Surrogate-model predictions

corundum (alumina), Re-on-Al substitution complexed with the F interstitial by surrogate DFT-HSE06 -> E_b ((Re_Al-F_i)• formed from Re_Al•• + F_i′, isolated defects minus complex) 1.39 eV
wurtzite GaN (P63mc), Fe on Ga's site next to Mn on Ga's site by estimated DFT-HSE06 -> E_b ((Fe_Ga-Mn_Ga)′ formed from Fe_Ga× + Mn_Ga′, isolated defects minus complex) 0.22 eV
monoclinic HfO2 (P21/c), W on Hf's site next to W on Hf's site by ML-predicted DFT-HSE06 -> E_b ((W_Hf-W_Hf)′ formed from W_Hf′ + W_Hf×, isolated defects minus complex) 0.29 eV
3C-silicon carbide, Sc-on-Si substitution complexed with the F interstitial by ML-DFT-HSE06 -> E_b ((Sc_Si-F_i)′′ formed from Sc_Si′ + F_i′, isolated defects minus complex) 0.17 eV